Estimates from a network trained on simulations for real and hypothetical materials (not simulated directly)

When trigonal Si3N4 (10-10) on a cubic Cs2SnCl6 (111) substrate is calculated with ML-r2SCAN+rVV10 (remark: this method failed a lab check), the work of interfacial separation is 0.7 J/m^2.
We ran ML-r2SCAN+rVV10 with HSE06 band edges on a Ga vacancy in tetragonal GaAgSe2 (I-42d) (Δμ at the growth limit of lowest defect ΔHf) (remark: further charges may be stable) and found that its formation energy with the Fermi level at midgap is 1.7 eV.
When Cs2LaGdS4 (P-3m1) is calculated with ML-r2SCAN+rVV10, the bulk elastic modulus is 44 GPa.
When rhombohedral BiGdCa2Se6 (R3) is calculated with ML-DFT-r2SCAN, the effective mass of electrons is 0.7 m_e.
When Mg27Sn2Te17Se7S7 (F-43m) is calculated with ML-r2SCAN+rVV10, the effective mass (holes) is 1.3 m_e.
We ran ML-DFT-r2SCAN on the (10-1) surface of BaCa5O6 (C2/m) (from the bulk band edges) and found that its ionization potential (IP) is 3.9 eV.
When CaNiO3 (P63/mmc) is calculated with ML-r2SCAN+U, the effective mass of electrons is 1.5 m_e.
When Rh2P on top of AlGaN2 (000-1) is calculated with ML-r2SCAN with HSE06 band edges (remark: this method failed a lab check), the n-type barrier height is 2.3 eV.